Calculated results with some random noise added

crystal & symmetry & system & theory & remark & result \\
\hline
crystalline InGaZnO4, with Ga and Zn ordered in rows & - & N on O's site next to interstitial H & approximate HSE06 & - & binding energy (positive if they attract) (N_O(-1) + H_i(+1) → N_O–H_i(0)) 0.97 eV \\
4H-SiC & - & Al on Si's site next to P on Si's site & approximate HSE06 & - & charge-neutral pair binding energy 3.89 eV \\
SnO2 & P42/mnm & Zn interstitial [+2], rutile & approximate HSE06 & The lowest form's or the saddle's largest moves, in the smaller cell and then in HSE06, add up to over 0.8 Å, so HSE06's value is less sure & migration barrier (along [0 0 1]) 0.64 eV \\
germanium & - & nearest-neighbor pair of a missing Ge atom and P at a Ge site & approximate HSE06 & - & pair binding energy at total charge -1 0.95 eV \\
α-Al2O3 & - & Ge_Al substitution paired with a vacancy on the Al site & approximate HSE06 & Ge_Al–v_Al can rearrange into a lower defect & ε(-1/-2) above the valence band maximum 1.69 eV \\
2H-WS2 & P63/mmc & first-neighbour pair formed by a single W vacancy and O on the S sublattice & approximate HSE06 & - & transition level for -1/-2 relative to the VBM 0.63 eV \\
monoclinic HfO2 & P21/c & Ti_Hf-Li_i complex & approximate HSE06 & - & reaction energy gain for Ti_Hf(-2) + Li_i(+1) → Ti_Hf–Li_i(-1) 1.03 eV \\
diamond & - & As_C-O_C complex & approximate HSE06 & As_C–O_C(0) has rearranged away from the named sites & binding energy for all-neutral constituents 4.67 eV \\
alpha-quartz SiO2 & P3221 & extra Cu atom between lattice sites adjacent to the Zr_Si substitutional defect & approximate HSE06 & the host may rearrange around Zr_Si–Cu_i(-1); the host may rearrange around Cu_i(-1) & binding energy of the -1 complex 0.87 eV \\
diamond cubic Si & Fd-3m & nearest-neighbour pair of the Te_Si substitutional defect and one Te atom in place of a host Si atom & approximate HSE06 & - & fixed-charge binding energy for Te_Si(0) + Te_Si(+1) → Te_Si–Te_Si(+1) 1.17 eV \\
zinc-blende InP & - & C-on-P substitution directly beside Mg at a site normally held by In & approximate HSE06 & the host may rearrange around C_P–Mg_In(+2) & binding energy (positive if they attract) (C_P(-1) + Mg_In(-1) + 4 h⁺ → C_P–Mg_In(+2)) -0.09 eV \\
wurtzite AlN & - & complex of calcium at an aluminum site and oxygen on the nitrogen site & approximate HSE06 & at or just beyond a band edge in HSE06 & 0/-2 thermodynamic level (from VBM) 6.08 eV \\
HfZrO4 & Pc & substitutional La on the Zr sublattice next to N in place of one O atom, an ordered alloy & approximate HSE06 & La_Zr–N_O(+4) has rearranged away from the named sites; La_Zr–N_O(+4) may not be converged & ε(+4/+2) − E_V 1.32 eV \\
wurtzite GaN & P63mc & Mn_Ga-Li_i pair & approximate HSE06 & - & binding energy (Fermi level at mid-gap) 0.9 eV \\
hexagonal La2O3 & - & F-on-O substitution and substitutional Si on the La site on neighbouring sites & approximate HSE06 & some electrons of F_O–Si_La(-5) may be the host's own; F_O–Si_La(-5) may not be converged; the host may rearrange around F_O–Si_La(-5) & binding energy (positive if they attract) (F_O(-1) + Si_La(-1) + 3 e⁻ → F_O–Si_La(-5)) 2.32 eV \\
CdTe & F-43m & Ag interstitial carrying total charge +1, zinc-blende & approximate r2SCAN & - & migration barrier (in all three dimensions) 0.05 eV \\
WC-type TaN & - & vacancy-mediated C_N (V_N partner) & approximate r2SCAN & - & hopping barrier for long-range diffusion (within the (0 0 1) plane) 4.74 eV \\
bixbyite Sc2O3 & - & substitutional nitrogen on the oxygen sublattice paired with a V_Sc vacancy & approximate HSE06 & - & transition level above valence band (0/-3) 2.89 eV \\
wurtzite ZnO & - & nearest-neighbour pair of the Zn vacancy and a single Sn atom replacing Zn & approximate HSE06 & - & complex binding energy with E_F at mid-gap 1.69 eV \\
bulk 2H-MoS2 & - & substitutional Re on the Mo sublattice paired with a vacancy on the Mo site & approximate HSE06 & the donor level of Re_Mo is probably too deep & complex binding energy, Re_Mo(+1) + v_Mo(-1) → Re_Mo–v_Mo(0) 0.76 eV \\
zinc-blende ZnSe & - & vacancy on the Zn sublattice as a nearest neighbour of In substituting for Zn & approximate HSE06 & the host may rearrange around In_Zn–v_Zn(+1) & location of ε(+1/0) above the valence band edge 0.09 eV \\
cubic Y2O3 & Ia-3 & N on the O site beside a F_O substitution & approximate HSE06 & - & association energy for F_O(+1) + N_O(0) → F_O–N_O(+1) 0.19 eV \\
ZrO2 & - & substitutional Y on the Zr sublattice diffusing with a Zr vacancy, q = -5, tetragonal & approximate r2SCAN & r2SCAN's barrier changed by -0.88 eV from the smaller supercell to the larger, so it may not be converged in the cell's size; The guest and the vacancy have formal charges of one sign, so they may repel, and be kept together only by the definition; With this defect the whole of the smaller supercell can distort from the tetragonal structure, and fall in r2SCAN by 0.9 eV; The lowest form's or the saddle's largest moves, in the smaller cell and then in HSE06, add up to over 0.8 Å, so HSE06's value is less sure & kinetic barrier to long-range diffusion (within the (0 0 1) plane) 3.34 eV \\
β-Ga2O3 & - & interstitial O with the F_O substitutional defect as its nearest neighbour & approximate HSE06 & F_O–O_i(0) has rearranged away from the named sites & charge-neutral pair binding energy 1.96 eV \\